These notes report only estimates from a machine-learned model of what the named methods would give, not calculations or measurements. Some random noise has been added.

For the relaxed separation work of the Pt(111)/SrF2(110) (fluorite structure) boundary decorated with O at 4.3 atoms per nm² (remark: this method failed a lab check: a work of adhesion's change between two substrates), surrogate r2SCAN+rVV10 yields about 0.5 J/m².
If you need the defect-pair binding energy for P substituting for Ge with the Pt_i defect as its nearest neighbour in quartz-type GeO2 (remark: all defects neutral), surrogate HSE06 gives 1.79 eV.
The table lists the surrogate r2SCAN+rVV10 interfacial work of separation (both surfaces relaxed, impurity retained by the one that binds it more strongly) for Co(0001) on SrO-ended SrTiO3(001) (cubic perovskite structure) with 0.20 ML of Zr between them (remark: this method failed a lab check: a work of adhesion's change between two substrates) as 1.3 J/m2.
The entry for a single N atom replacing S and Ta occupying one W site in adjacent positions in the monolayer WS2 lattice (remark: all defects neutral) records the surrogate HSE06 defect-pair binding energy as about 1.4 eV.
Turning to the In(101)/NiSi2(110) (fluorite structure) junction incorporating S at a dose of 4.9e14 cm^-2 (remark: this method has passed no lab check, and failed one on pairs that react), the surrogate r2SCAN+rVV10 relaxed work of separation (cost per unit area of detaching the film, with the impurity on the more favourable face) amounts to about 0.93 J/m².
Surrogate HSE06 defect-defect binding energy for substitutional S on the Si site and Ni on the Si sublattice in adjacent positions in the SiGe, ordered as zinc blende (the real alloy is random) lattice (remark: all defects neutral): 1.9 eV.
Result for the interface between Rh(001) and corundum-type Al2O3(0001) containing H at a dose of 1.2e15 cm^-2 (remark: not checked against measurements), surrogate r2SCAN level, separation energy per unit area (after relaxation, impurity kept on the side that minimizes the energy): 0.81 J/m².
System: baddeleyite-type HfO2(-111) covered first with 6.9 atoms/nm² of C and then with Au(001) (remark: not checked against measurements); functional: surrogate r2SCAN; relaxed separation work (lower of the values for leaving the impurity on the film or on the substrate): 0.22 J/m2.
The energy of segregation (dopant at the optimal interface site minus dopant in the semiconductor) that surrogate r2SCAN assigns to Be occupying one Si site at the interface between Sb and Si(110) (remark: an idealized interface) is about -0.8 eV.
For a system consisting of the Rh(001)/BaWO4(001) (scheelite structure) interface after the addition of an amount of P equivalent to 2/3 ML (remark: this method failed a lab check: a work of adhesion's change between two substrates), the surrogate r2SCAN+rVV10 relaxed work of separation (impurity left on the energetically preferred surface) is 0.4 J/m².
The surrogate HSE06 number for the defect-pair binding energy (all species neutral, positive for attraction) of a complex of one Sb atom in place of a host Ge atom and Pt at an interstitial site at nearest-neighbour separation in SiGe, ordered as zinc blende (the real alloy is random) is 0.25 eV.
The defect binding energy (pair and separate parts all uncharged, positive means bound) that surrogate HSE06 assigns to the nearest-neighbour configuration of a single H atom replacing Si and one Mg atom in place of a host Si atom in SiGe (F-43m) is 1.5 eV.
Question: For a vacancy whose nearest neighbours include one As in germanium after capturing an extra Au atom between lattice sites (remark: all defects neutral), what is the binding energy of the added interstitial in surrogate HSE06? Answer: about 4.5 eV.
The relaxed interfacial work of separation that surrogate r2SCAN assigns to a film of Ni(001) on CaF2(111) (fluorite structure) with a sheet density of 2.2e14 S atoms per cm² at the interface (remark: not checked against measurements) is 0.01 J/m2.
For the segregation energy (final minus initial energy as the dopant leaves the semiconductor interior for the best interface site) of an extra Ag atom between lattice sites located at the SiGe(001)/Sc2Sb boundary (remark: an idealized interface), surrogate r2SCAN yields -2.11 eV.
The table lists the surrogate HSE06 neutral complex binding energy for Bi on a host lattice site immediately neighbouring Hf at an interstitial site in Si (Fd-3m) as about 0.40 eV.
At the surrogate HSE06 level, the pair dissociation energy (energy needed to split the neutral pair into isolated neutral defects) for a pair of adjacent defects in Al2O3 (R-3c) comprising an extra vanadium atom between lattice sites and the Ba_Al substitutional defect is about 6.6 eV.
